A fitted model's guesses for real and hypothetical materials

crystal; theory; remark; work of separation (WoS) [J m-2]
Fd-3m ZnRh2O4(111) on P6/mmm HfB2(10-11); ML-r²SCAN+rVV10; this method failed a lab check; 3.54
Fm-3m PrH2(110) on Fm-3m TiN(100), fit 2; ML-r²SCAN+rVV10; this method failed a lab check; 1.14
film of Ta2Si(101) on LaCd(100); ML-r²SCAN+rVV10; this method failed a lab check; 2.83
P42/mmc PtS(110) on Pnnm CaCl2(110), fit 2; ML-r²SCAN+rVV10; this method failed a lab check; 0.58
film of trigonal SiO2(10-10) on RbAgO(110); ML-r²SCAN+rVV10; this method failed a lab check; 1.68
R-3m Bi(01-15) on Fm-3m Ag(100), fit 3; ML-r²SCAN+rVV10; this method failed a lab check; 1.13
I4/mcm Mo5Si3(101) on P6/mmm ZrB2(0001); ML-r²SCAN+rVV10; this method failed a lab check; 4.97
film of ZrTe2(0001) on ZrC(100); ML-r²SCAN+rVV10; this method failed a lab check; 0.64
Pm-3m RuAl(111) on P63mc InN(0001)A; ML-r²SCAN+rVV10; this method failed a lab check; 3.64
film of CuAlSe2(110) on WC(11-20), lattice match 4; ML-r²SCAN+rVV10; this method failed a lab check; 2.13
film of PtSb(10-10) on LaSF(001), lattice match 2; ML-r²SCAN+rVV10; this method failed a lab check; 0.37
film of TaB2(10-11) on TiGe2(010); ML-r²SCAN+rVV10; this method failed a lab check; 2.21